Working with Si2P2O? Remember its ML-estimated coefficient of linear thermal expansion is 4.5 10⁻⁶/K.
Working with KSi2InO6 (C2/c)? Remember its ML-estimated coefficient of linear thermal expansion is 7.6 10⁻⁶/K.